Surrogate-model predictions

| Compound | Symmetry | Case | Method | Result |
|---|---|---|---|---|
| diamond cubic elemental silicon | - | Ni_i-O_i associate | ML-estimated HSE06 | E_bind (positive if bound) for (Ni_i–O_i)^{0} formed from Ni_i^{0} + O_i^{0} 0.36 eV |
| HfO2 | Pca21 | Sc on Hf's site next to interstitial N | ML-estimated HSE06 | E_bind (positive if bound) for EF at the CBM -0.06 eV |